Estimates from a network trained on simulations for known or invented materials (not first-principles results).

Task: estimate the ML-r2SCAN+rVV10 result for amorphous Ge-Te-Sb (33 at.% Te and 14 at.% Sb, balance Ge) (remark: a learned potential made the glass).
Answer: Young's modulus 39 GPa

Task: estimate the ML-r2SCAN+rVV10 result for amorphous Ge-Te-S (29 at.% Te and 24 at.% S, balance Ge) (remark: a learned potential made the glass).
Answer: Young's modulus 30 GPa

Q: What does ML-r2SCAN+rVV10 give for amorphous Sb22Ga42Te36 (remark: a learned potential made the glass)?
A: The Young's modulus is 40 GPa.

Task: estimate the ML-r2SCAN+rVV10 result for amorphous strontium hafnium magnesium oxide (Sr0.52Hf0.41Mg0.07O1.41) (remark: a learned potential made the glass).
Answer: Young's modulus 81 GPa

Task: estimate the ML-r2SCAN+rVV10 result for amorphous magnesium phosphorus hafnium oxide (Mg0.38P0.38Hf0.24O1.81) (remark: a learned potential made the glass).
Answer: Young's modulus 93 GPa

Task: estimate the ML-r2SCAN+rVV10 result for amorphous Si87W13 oxide (remark: a learned potential made the glass).
Answer: Young's modulus 59 GPa

Task: estimate the ML-r2SCAN+rVV10 result for amorphous tantalum titanium gallium oxide (Ta0.56Ti0.26Ga0.18O2.19) (remark: a learned potential made the glass).
Answer: Young's modulus 95 GPa

Q: What does ML-r2SCAN+rVV10 give for amorphous Si79Mg21 oxynitride with 35% N (remark: a learned potential made the glass)?
A: The Young's modulus is 131 GPa.